Surrogate-model predictions for known or invented materials (not simulated directly).

We ran ML-r²SCAN with HSE06 band edges on a GdB6/Si (111) stack, with interfacial Pt (remark: this method failed a lab check; 4f levels left out) and found that its barrier height ΦBn is 0.48 eV.
When a TiSb/c-BN (001) stack is calculated with ML-r²SCAN with HSE06 band edges (remark: this method failed a lab check), the barrier height ΦBn is 2.97 eV.
When a Mg2La/H-terminated diamond (110) stack is calculated with ML-r²SCAN with HSE06 band edges (remark: this method failed a lab check), the barrier height ΦBn is 4.50 eV.
We ran ML-r²SCAN with HSE06 band edges on a TiOs/Ge (110) stack (remark: this method failed a lab check) and found that its barrier height ΦBn is 0.42 eV.
We ran ML-r²SCAN with HSE06 band edges on a Hf5Ga3/β-Ga2O3 (-201) stack (remark: this method failed a lab check) and found that its barrier height ΦBn is -0.28 eV.
When a ScNiSi/AlN (0001) stack is calculated with ML-r²SCAN with HSE06 band edges (remark: this method failed a lab check), the barrier height ΦBn is 2.87 eV.
We ran ML-r²SCAN with HSE06 band edges on a Mo3Si/N-terminated diamond (110) stack (remark: this method failed a lab check) and found that its barrier height ΦBn is 2.68 eV.
We ran ML-r²SCAN with HSE06 band edges on ZrAl3 on β-Ga2O3(001) (remark: this method failed a lab check) and found that its barrier height ΦBn is -0.08 eV.
When ZrCr2 on AlN(10-10) is calculated with ML-r²SCAN with HSE06 band edges (remark: this method failed a lab check), the barrier height ΦBn is 2.54 eV.
When a Ta5Si3/diamond (110) stack is calculated with ML-r²SCAN with HSE06 band edges (remark: this method failed a lab check), the barrier height ΦBn is 4.40 eV.
We ran ML-r²SCAN with HSE06 band edges on a TiSb/AlN (000-1) stack (remark: this method failed a lab check) and found that its barrier height ΦBn is 1.86 eV.
We ran ML-r²SCAN with HSE06 band edges on a NbS/SiGe (100) stack (remark: this method failed a lab check) and found that its barrier height ΦBn is 0.55 eV.
When an Au2Pb/InGaP2 (001) stack is calculated with ML-r²SCAN with HSE06 band edges (remark: this method failed a lab check), the barrier height ΦBn is 1.04 eV.
We ran ML-r²SCAN with HSE06 band edges on a VPd3/Si (100) stack, with interfacial S (remark: this method failed a lab check) and found that its barrier height ΦBn is 0.54 eV.
We ran ML-r²SCAN with HSE06 band edges on Fe3Ge on O-terminated diamond(110) (remark: this method failed a lab check) and found that its barrier height ΦBn is 3.66 eV.
We ran ML-r²SCAN with HSE06 band edges on a TiCu2Al/CdSe (000-1) stack (remark: this method failed a lab check) and found that its barrier height ΦBn is 0.11 eV.
We ran ML-r²SCAN with HSE06 band edges on a Ta5Si3/O-terminated diamond (100) stack (remark: this method failed a lab check) and found that its barrier height ΦBn is 3.26 eV.
When a VRh/AlN (10-10) stack is calculated with ML-r²SCAN with HSE06 band edges (remark: this method failed a lab check), the barrier height ΦBn is 2.74 eV.
When a PdH/ZnO (0001) stack is calculated with ML-r²SCAN with HSE06 band edges (remark: this method failed a lab check), the barrier height ΦBn is 0.60 eV.
When a TiH2/SiGe (110) stack is calculated with ML-r²SCAN with HSE06 band edges (remark: this method failed a lab check), the barrier height ΦBn is 0.54 eV.
We ran ML-r²SCAN with HSE06 band edges on a TiAl/N-terminated diamond (110) stack (remark: this method failed a lab check) and found that its barrier height ΦBn is 2.67 eV.
We ran ML-r²SCAN with HSE06 band edges on TaAl3 on Ga2AsSb(110) (remark: this method failed a lab check) and found that its barrier height ΦBn is 0.06 eV.
We ran ML-r²SCAN with HSE06 band edges on a Hf2Ga3/AlGaSb2 (001) stack (remark: this method failed a lab check) and found that its barrier height ΦBn is 0.51 eV.
We ran ML-r²SCAN with HSE06 band edges on Mo2C on ZnO(0001) (remark: this method failed a lab check) and found that its barrier height ΦBn is -0.17 eV.
We ran ML-r²SCAN with HSE06 band edges on a LaPd3/ZnSe (001) stack (remark: this method failed a lab check) and found that its barrier height ΦBn is 0.62 eV.
We ran ML-r²SCAN with HSE06 band edges on a Re/ZnO (000-1) stack (remark: this method failed a lab check) and found that its barrier height ΦBn is 0.06 eV.
We ran ML-r²SCAN with HSE06 band edges on a Pd5In3/Ga2AsSb (001) stack (remark: this method failed a lab check) and found that its barrier height ΦBn is 0.15 eV.
We ran ML-r²SCAN with HSE06 band edges on an AuGa/AlGaN2 (000-1) stack (remark: this method failed a lab check) and found that its barrier height ΦBn is 2.07 eV.
When a ScPd2Ga/GaN (0001) stack is calculated with ML-r²SCAN with HSE06 band edges (remark: this method failed a lab check), the barrier height ΦBn is 1.05 eV.
We ran ML-r²SCAN with HSE06 band edges on a Zr3In/β-Ga2O3 (-201) stack (remark: this method failed a lab check) and found that its barrier height ΦBn is -0.30 eV.
We ran ML-r²SCAN with HSE06 band edges on a PtGe/Cd2SeTe (110) stack (remark: this method failed a lab check) and found that its barrier height ΦBn is 0.05 eV.
We ran ML-r²SCAN with HSE06 band edges on a HfGe2/AlGaN2 (000-1) stack (remark: this method failed a lab check) and found that its barrier height ΦBn is 2.18 eV.